Machine-learning estimates, not calculations

## half-Heusler NbFeSb(110) on top of α-NaFeO2-type KBiS₂(101̄4)
ML-estimated r²SCAN+rVV10 results
interfacial work of separation: 1.3 J/m2